Estimated by a model fitted to DFT

Task: estimate the ML-HSE06 hybrid DFT result for a hydrogen interstitial defect neighboring a sodium interstitial defect (H(i)–Na(i)) in bixbyite indium oxide.
Answer: binding energy E_b (Fermi level at the host's own trapped hole's level, isolated defects minus complex) -0.21 eV

Task: estimate the surrogate HSE06 hybrid DFT result for arsenic incorporated on the boron sublattice neighboring a hydrogen interstitial defect (As(B)–H(i)) in boron nitride (BN) [F-43m, #216] (remark: shallow levels aren't counted).
Answer: trap level E_t − E_v (+1/0) 4.74 eV

Task: estimate the estimated HSE06 hybrid DFT result for Ag on Ga's site next to Ti on Ga's site in CuAu-I ordered InGaAs2 [P-4m2] (an ordered alloy).
Answer: binding energy E_b (Ag(Ga)′′ + Ti(Ga)^• → (Ag(Ga)-Ti(Ga))′, isolated defects minus complex) 0.56 eV

Task: estimate the estimated HSE06 hybrid DFT result for bromine incorporated on the oxygen sublattice neighboring sulfur incorporated on the oxygen sublattice (Br(O)–S(O)) in rutile (titanium dioxide).
Answer: binding energy E_b (Br(O)^•• + S(O)^•••••• → (Br(O)-S(O))^••••••••, isolated defects minus complex) -0.27 eV

Q: What does estimated HSE06 hybrid DFT give for boron incorporated on the hafnium sublattice neighboring an iron interstitial defect (B(Hf)–Fe(i)) in monoclinic hafnium oxide [P21/c, #14] (remark: shallow levels aren't counted)?
A: The trap depth E_c − E_t (0/−1) is 1.81 eV.

Q: What does ML-HSE06 hybrid DFT give for magnesium incorporated on the gallium sublattice neighboring rhenium incorporated on the gallium sublattice (Mg(Ga)–Re(Ga)) in gallium arsenide (GaAs)?
A: The binding energy E_b (Mg(Ga)′ + Re(Ga)^• → (Mg(Ga)-Re(Ga))^×, isolated defects minus complex) is 0.35 eV.

Task: estimate the ML-predicted HSE06 hybrid DFT result for carbon incorporated on the oxygen sublattice neighboring a nickel interstitial defect (C(O)–Ni(i)) in monoclinic gallium oxide.
Answer: binding energy E_b (C(O)^× + Ni(i)^• → (C(O)-Ni(i))^•, isolated defects minus complex) 0.75 eV

Q: What does estimated HSE06 hybrid DFT give for nitrogen incorporated on the oxygen sublattice neighboring an oxygen interstitial (N(O)–O(i)) in alpha-quartz silica?
A: The binding energy E_b (neutral defects, isolated defects minus complex) is 2.02 eV.

Q: What does ML-HSE06 hybrid DFT give for carbon incorporated on the oxygen sublattice neighboring germanium incorporated on the zinc sublattice (C(O)–Ge(Zn)) in zinc oxide (ZnO)?
A: The binding energy E_b (C(O)′ + Ge(Zn)^• → (C(O)-Ge(Zn))^×, isolated defects minus complex) is 2.11 eV.

Task: estimate the ML-predicted HSE06 hybrid DFT result for a substitutional fluorine atom neighboring a substitutional indium atom (F(Si)–In(Si)) in silicon (Si).
Answer: binding energy E_b (neutral defects, isolated defects minus complex) 2.55 eV

Task: estimate the ML-HSE06 hybrid DFT result for beryllium incorporated on the silicon sublattice neighboring titanium incorporated on the silicon sublattice (Be(Si)–Ti(Si)) in β-silicon nitride.
Answer: binding energy E_b (Fermi level at the conduction band minimum, isolated defects minus complex) -1.36 eV

Task: estimate the ML-HSE06 hybrid DFT result for the nitrogen vacancy neighboring a manganese interstitial defect (V(N)–Mn(i)) in aluminum nitride (AlN).
Answer: binding energy E_b (V(N)′′ + Mn(i)^× → (V(N)-Mn(i))′′, isolated defects minus complex) 2.74 eV

Task: estimate the surrogate HSE06 hybrid DFT result for beryllium-vacancy-assisted migration of beryllium-site germanium in beryllium oxide (BeO) [P63mc, #186] (wurtzite, charge state 0).
Answer: migration barrier 2.4 eV

Q: What does ML-estimated HSE06 hybrid DFT give for S on Si's site next to interstitial F in 4H-SiC [P63mc] (remark: shallow levels aren't counted)?
A: The trap level E_t − E_v (0/−1) is 2.63 eV.

Q: What does ML-predicted HSE06 hybrid DFT give for hafnium incorporated on the lanthanum sublattice neighboring niobium incorporated on the lanthanum sublattice (Hf(La)–Nb(La)) in A-lanthanum oxide?
A: The binding energy E_b (Hf(La)′ + Nb(La)′ → (Hf(La)-Nb(La))′′, isolated defects minus complex) is 0.43 eV.

Q: What does ML-estimated HSE06 hybrid DFT give for interstitial H next to interstitial N in InGaZnO4 [P2/m] (an ordered alloy)?
A: The binding energy E_b (H(i)^• + N(i)^× → (H(i)-N(i))^•, isolated defects minus complex) is 0.5 eV.

Task: estimate the ML-estimated r2SCAN meta-GGA result for P migration by the vacancy mechanism in TiC [Fm-3m] (rock-salt, on C's site, paired with a vacancy of C).
Answer: migration barrier 3.91 eV

Q: What does ML-estimated HSE06 hybrid DFT give for phosphorus incorporated on the nitrogen sublattice neighboring a vanadium interstitial defect in gallium nitride (GaN)?
A: The binding energy E_b (P(N)^× + vanadium(i)^× → (P(N)-vanadium(i))^×, isolated defects minus complex) is 0.41 eV.

Task: estimate the ML-r2SCAN meta-GGA result for oxygen-vacancy-assisted migration of oxygen-site selenium in alumina (Al2O3) [R-3c, #167] (corundum, charge state -2).
Answer: migration barrier 5.19 eV

Q: What does surrogate HSE06 hybrid DFT give for carbon incorporated on the silicon sublattice neighboring a copper interstitial defect (C(Si)–Cu(i)) in zinc blende SiGe [F-43m, #216] (ordered alloy)?
A: The binding energy E_b (C(Si)^× + Cu(i)′ → (C(Si)-Cu(i))′, isolated defects minus complex) is 0.51 eV.

Task: estimate the ML-predicted HSE06 hybrid DFT result for carbon incorporated on the oxygen sublattice neighboring sodium incorporated on the tin sublattice (C(O)–Na(Sn)) in α-tin monoxide (remark: shallow levels aren't counted).
Answer: trap level E_t − E_v (+3/−1) 0.59 eV

Task: estimate the ML-predicted HSE06 hybrid DFT result for Ti migration by the interstitial mechanism in ZrO2 [P42/nmc] (tetragonal, charge +1).
Answer: migration barrier 2.36 eV

Task: estimate the surrogate HSE06 hybrid DFT result for interstitial niobium diffusion in zinc sulfide (ZnS) [F-43m, #216] (zinc-blende, charge state +1).
Answer: migration barrier 1.05 eV

Q: What does ML-HSE06 hybrid DFT give for Mn on Si's site next to Ti on Hf's site in HfSiO4 [I41/amd] (remark: shallow levels aren't counted)?
A: The trap level E_t − E_v (−2/−3) is 4.67 eV.

Q: What does surrogate HSE06 hybrid DFT give for hafnium incorporated on the tin sublattice neighboring zinc incorporated on the tin sublattice (Hf(Sn)–Zn(Sn)) in rutile tin dioxide [P42/mnm, #136]?
A: The binding energy E_b (Hf(Sn)^× + Zn(Sn)^× → (Hf(Sn)-Zn(Sn))^×, isolated defects minus complex) is 0.52 eV.

Task: estimate the surrogate HSE06 hybrid DFT result for Li on Cu's site next to W on Cu's site in Cu2O [Pn-3m].
Answer: binding energy E_b (Li(Cu)^× + W(Cu)^• → (Li(Cu)-W(Cu))^•, isolated defects minus complex) 0.14 eV

Task: estimate the ML-HSE06 hybrid DFT result for calcium incorporated on the titanium sublattice neighboring zinc incorporated on the titanium sublattice (Ca(Ti)–Zn(Ti)) in tetragonal strontium titanate [I4/mcm, #140] (remark: shallow levels aren't counted).
Answer: trap level E_t − E_v (−2/−4) 1.1 eV

Q: What does surrogate HSE06 hybrid DFT give for the germanium vacancy neighboring a nickel interstitial defect (V(Ge)–Ni(i)) in rutile germanium dioxide?
A: The binding energy E_b (V(Ge)^× + Ni(i)^•• → (V(Ge)-Ni(i))^••, isolated defects minus complex) is 2.12 eV.